Values estimated by a neural network.

We ran ML-DFT-r2SCAN on the (10-1) surface of Ag4Sc3Zr7Ir8Cu3Sn6Sb4 (P2) and found that its ionization energy is 3.98 eV.

When Hf8C4N3 (C2/m) is calculated with ML-r2SCAN+rVV10, the enthalpy of formation is -1.45 eV/atom.